Surrogate-model predictions

Task: estimate the ML-HSE06 result for substitutional Na on the Ti site next to a single Mo atom replacing Ti in anatase TiO2.
Answer: binding energy (positive if they attract) (Mo_Ti(+2) + Na_Ti(+1) → Mo_Ti–Na_Ti(+3)) -0.04 eV

Task: estimate the estimated HSE06 result for Be at an interstitial site adjacent to a vacant Ga site in InGaZnO4 [P2/m] (an ordered alloy).
Answer: binding energy in the neutral charge state 6.32 eV

Task: estimate the surrogate HSE06 result for a complex of C substituting for Ga and C on the P sublattice at nearest-neighbour separation in zinc-blende GaP.
Answer: equilibrium binding energy at the conduction band's bottom 0.09 eV

Q: What does estimated HSE06 give for a complex of Al replacing a Ga atom and interstitial Fe in wurtzite GaN?
A: The binding energy (positive if they attract) (Fermi level at mid-gap) is 0 eV.

Q: What does estimated HSE06 give for La on the Ge sublattice and the Ge_O substitutional defect side by side in rutile GeO2?
A: The binding energy with the Fermi level at mid-gap is 2.72 eV.

Q: What does surrogate HSE06 give for the nearest-neighbour configuration of the Be-on-Ge substitution and substitutional C on the Ge site in SiGe, ordered as zinc blende (the real alloy is random)?
A: The binding energy (positive if they attract) (Fermi level at the conduction band's bottom) is -0.03 eV.

Task: estimate the ML-predicted HSE06 result for the nearest-neighbour pair of substitutional S on the O site and substitutional Re on the Ga site in β-Ga2O3.
Answer: charge-neutral pair binding energy 0.09 eV

Task: estimate the ML-predicted HSE06 result for the Zn_B-Cl_i pair in cubic BN.
Answer: fixed-charge binding energy for Zn_B(0) + Cl_i(+1) → Zn_B–Cl_i(+1) 0.86 eV

Q: What does surrogate HSE06 give for Ge occupying one Al site paired with As occupying one N site at nearest-neighbour distance in wurtzite AlN?
A: The energy released by the reaction As_N(0) + Ge_Al(-1) → As_N–Ge_Al(-1) is 0.9 eV.

Q: What does ML-estimated HSE06 give for Ge occupying one Ga site as a nearest neighbour of Sr at a site normally held by Ga in zinc-blende GaAs?
A: The binding energy (positive if they attract) (between neutral defects) is 1.62 eV.

Q: What does estimated HSE06 give for one Fe atom in an interstitial position directly beside an interstitial Cu atom in monoclinic HfO2?
A: The binding energy for Cu_i(-1) + Fe_i(-1) → Cu_i–Fe_i(-2) is 0.52 eV.

Task: estimate the ML-HSE06 result for the 1NN complex of C on the Ge sublattice with Zn at a site normally held by Ge in alpha-Ge.
Answer: binding energy (attraction positive) for C_Ge(0) + Zn_Ge(-2) → C_Ge–Zn_Ge(-2) 0.4 eV